About these data: all values are estimated by a machine-learned model of the named method and are neither calculated nor measured. Some random noise has been added.

Surrogate HSE06 | the N interstitial directly beside substitutional Fe on the Si site in SiGe | pair binding energy (energy of the isolated neutral defects minus that of the neutral pair) | about 1.4 eV
For the binding energy (separated minus paired, all defects neutral) of Pt at an interstitial site with In on a host lattice site as its nearest neighbour in germanium, surrogate HSE06 yields 1.3 eV.
Note on the first-neighbour pair formed by the N interstitial and substitutional Na on the Si site in Si (Fd-3m): binding energy (separated minus paired, all defects neutral) with surrogate HSE06 is about 2.8 eV.
The pair stabilization energy (energy saved by combining two neutral defects into a neutral complex) that surrogate HSE06 assigns to a single Sn atom replacing Ge directly beside a substitutional Te atom in germanium is about 0.37 eV.
